Estimates, from a fitted model

For each compound: ML-estimated bandgap [electron-volts]; ML-estimated thermal conductivity [W/(cm K)]; ML-estimated nanoindentation hardness [GPa]
W3AlNaSe6S2 is 1.09 0.0204 3.9
Mo2V3Cd3Li11O22 is 3.07 0.0172 4.2
SrFBiSe2 is 0.77 0.0120 1.3
orthorhombic AlAs2NaS6 [Fdd2, no. 43] is 2.51 0.0110 1.4
BaSn0.7Ti0.3O3 is 3.63 0.0386 10
Cs2SnBr0.2Cl5.8 is 4.46 0.0072 0.69
EuCl0.04Br0.96O is 2.41 0.0277 3.4
Cu2ZnCoS4 is 1.18 0.0438 2.9
orthorhombic Sm0.4As3.6S3 [Pnma, no. 62] is 1.66 0.0117 1.4
AsH10C3F is 5.88 0.0232 1.2
Ba2NdPO6 is 5.43 0.0193 7.0
Cu2GeTe1.07S1.93 is 1.12 0.0179 3.2
Co1.9Zn0.1O3 is 1.43 0.099 14
Ga2MgTe4 is 1.80 0.0215 2.4
Cr2P3.75V0.25O13 is 3.10 0.0462 10
FeBa3Se4Cl is 1.34 0.0085 1.8
La3InSe6 is 1.46 0.0081 2.6
In0.1Ga0.9P is 2.24 0.239 8
monoclinic Gd2In0.95Sc0.05CoO6 [P2_1/c, no. 14] is 2.32 0.0280 10
K3FeH6O6 is 3.04 0.0187 1.4
Hg0.96Zn0.04Te is 0.13 0.0124 0.35
MoZn3TeWO10 is 3.77 0.0150 4.9
Zn1.69Cd1.31P2 is 1.02 0.0218 2.7
K5Na6B11O22 is 5.72 0.0195 3.7